# Predictions of a model fitted to DFT for materials that may not exist (not first-principles results)

When crystalline Ru₃MoN₄ on top of HfO₂, with 4.5 O/nm² at the interface is calculated with ML-r2SCAN (remark: a learned potential made the glass; this method failed a lab check), the gate electrode EWF is 5.22 eV.
When Lu₃Ta on top of HfO₂ is calculated with ML-r2SCAN (remark: a learned potential made the glass; this method failed a lab check), the gate electrode EWF is 3.31 eV.